Learned estimates of DFT results for materials that may not exist (not simulated directly)

ML-r2SCAN+rVV10 run on BiO3 in P21/c finished: formation enthalpy = -0.62 eV per atom